Rough figures, taken from calculations and perturbed at random.

Evaluating the conduction band step from the bottom layer to the top layer for BiOCl on Cu2WS4 with approximate r2SCAN+rVV10 with HSE06 band edges gives -0.7 eV.
We consider 1L-tungsten disulfide/1L-bismuth tellurobromide, for which the approximate r2SCAN+rVV10 with HSE06 band edges conduction band step from the bottom layer to the top layer is about 1.86 eV.
If approximate r2SCAN+rVV10 with HSE06 band edges is used for 1L-PtSTe/1L-titanium nitride bromide (remark: unreliable, as it has next to no gap), the resulting conduction band step from the bottom layer to the top layer is 1.1 eV.
The value we adopt for the approximate r2SCAN+rVV10 with HSE06 band edges conduction band step from the bottom layer to the top layer of 1L-lanthanum oxybromide/1L-germanium monosulfide is 0.6 eV.
Turning to 1L-cadmium bromide/1L-platinum diselenide, the approximate r2SCAN+rVV10 with HSE06 band edges conduction band step from the bottom layer to the top layer amounts to 1.01 eV.
For 1L-Mo0.5W0.5Se2/1L-hafnium diselenide, approximate r2SCAN+rVV10 with HSE06 band edges gives the conduction band step from the bottom layer to the top layer as about 1.9 eV.
Approximate r2SCAN+rVV10 with HSE06 band edges predicts the conduction band step from the bottom layer to the top layer for 1L-MoSTe/1L-tungsten disulfide to be 0.92 eV.
Density functional theory with approximate r2SCAN+rVV10 with HSE06 band edges puts the conduction band step from the bottom layer to the top layer for 1L-molybdenum sulfide selenide/1L-palladium diselenide at about -1.0 eV.
Going by approximate r2SCAN+rVV10 with HSE06 band edges, the conduction band step from the bottom layer to the top layer for 1L-PtSeTe/1L-WSi2N4 should be about -0.6 eV.
Based on approximate r2SCAN+rVV10 with HSE06 band edges, the conduction band step from the bottom layer to the top layer for 1L-antimony telluride/1L-indium monoselenide is estimated at -0.24 eV.
For 1L-tungsten sulfoselenide/1L-PtTeS, the conduction band step from the bottom layer to the top layer expected from approximate r2SCAN+rVV10 with HSE06 band edges is about 0.82 eV.
Approximate r2SCAN+rVV10 with HSE06 band edges predicts the conduction band step from the bottom layer to the top layer for 1L-indium monoselenide/1L-Mo0.25W0.75Te2 to be about -0.11 eV.
The table lists the approximate r2SCAN+rVV10 with HSE06 band edges conduction band step from the bottom layer to the top layer for 1L-Mo0.5W0.5Se2/1L-MgAl2Se4 as -0.33 eV.
Turning to Mo0.75W0.25Te2 on MgAl2Se4, the approximate r2SCAN+rVV10 with HSE06 band edges conduction band step from the bottom layer to the top layer amounts to about -0.11 eV.
As for 1L-gallium(II) sulfide/1L-titanium nitride bromide, the conduction band step from the bottom layer to the top layer with approximate r2SCAN+rVV10 with HSE06 band edges comes out at about 1.83 eV.
